# Neural-network predictions for real and hypothetical materials (not simulated directly)

Hf3Ti2Ir3 (space group P63/mcm, no. 193) by ML-r²SCAN -> universal anisotropy factor AU 0.32
Mg5Ge2O8F2 (space group P21/c, no. 14) by ML-r²SCAN -> highest LO frequency of the IR-active modes 873 1/cm
CuBa14AlO16 (space group Pmmm, no. 47) by ML-r²SCAN + spin-orbit coupling -> valence-band spin-splitting constant 0.0000 eV Å
Ni2CoO6 (space group P42/mnm, no. 136) by ML-r²SCAN -> asymptotic Curie temperature 177 K
CaInGaF8 (space group C2/m, no. 12) by ML-r²SCAN -> energy separation between the two highest valence bands 0.006 eV
Ba2ZnSbP (space group Cmc21, no. 36) by ML-r²SCAN+rVV10 shifted to the HSE06 gap -> birefringence Δn at 589 nm 0.68
Ta2Cr8Fe6Mo3Os2 (space group Amm2, no. 38) by ML-r²SCAN -> magnetization M 0.097 μ_B/atom
CaAs2Co9 (space group R-3m, no. 166) by ML-r²SCAN -> √⟨v_F²⟩ 2.54 ×10⁵ m/s
Hf3AlN (001) [Cmcm] on top of LaTe (100) [Fm-3m] by ML-r²SCAN+rVV10 -> CPD 1.17 eV
BaPd2GaSn (space group I-4m2, no. 119) by ML-r²SCAN -> width of the hyperbolic frequency range 0.000 eV
Y5CeTe5 (space group C2/m, no. 12) by ML-r²SCAN+rVV10 -> longitudinal sound velocity 4.08 km/s
YTeO3(NO3) (space group Cmce, no. 64) by ML-r²SCAN+rVV10 and r²SCAN -> highest LO frequency of the IR-active modes 1568 1/cm
AlVO5 (space group Immm) by ML-r²SCAN+U shifted to the HSE06 gap -> long-wavelength refractive index 2.04
CuRh4Sb3 (space group P4/mmm, no. 123) by ML-r²SCAN -> elastic stiffness constant C12 130 GPa
CaNi3O6 (space group Cmmm, no. 65) by ML-r²SCAN -> magnitude of the spin polarization at the Fermi level 88.6 %
Hf2IrAg (space group P4/mmm) by ML-r²SCAN (remark: probably metallic, and in good metals electrons carry most of the heat) -> minimum lattice thermal conductivity 0.590 W/m·K